Machine-learning estimates, not calculations

| Crystal | Method | Remark | Work of separation W$_{sep}$ [J/m2] |
|---|---|---|---|
| α2-Ti$_3$Al(10$\bar{1}$0)/hexagonal SrAg$_5$(10$\bar{1}$0) interface | ML-estimated r²SCAN+rVV10 | - | 2.76 |
| trigonal Ti$_3$O(0001)/cubic MgPd(111) interface | ML-estimated r²SCAN+rVV10 | - | 3.66 |
| trigonal platinum diselenide (0001)/cubic ruthenium aluminide (110) interface | ML-estimated r²SCAN+rVV10 | - | 1.61 |
| hexagonal nickel antimonide (0001)/monoclinic CuAl(001) interface | ML-estimated r²SCAN+rVV10 | - | 3.06 |
| I4/mmm TaNi2(001) on I-42d ZnGeAs2(110) | ML-estimated r²SCAN+rVV10 | this method failed a lab check: work of separation | 2.84 |
| cubic AuZn(100)/tetragonal bismuth oxychloride (001) interface | ML-estimated r²SCAN+rVV10 | this method failed a lab check: work of separation | 0.42 |
| Pm-3m HoMg(110) on P21/m HfSe3(001) | ML-estimated r²SCAN+rVV10 | this method failed a lab check: work of separation | 2.51 |
| Pm-3m HoMg(100) on P63/mmc Dy(0001) | ML-estimated r²SCAN+rVV10 | - | 2.06 |
| I4/mcm TlSe(100) on R-3m KLaTe2(0001) | ML-estimated r²SCAN+rVV10 | - | 0.28 |
| orthorhombic strontium zinc oxide (100)/hexagonal potassium arsenide (0001) interface | ML-estimated r²SCAN+rVV10 | - | 1.07 |
| Pm-3m VIr3(100) on I41md NbP(001) | ML-estimated r²SCAN+rVV10 | - | 5.27 |
| fcc palladium(100)/cubic lanthanum phosphide (100) interface | ML-estimated r²SCAN+rVV10 | this method failed a lab check: work of separation | 2.87 |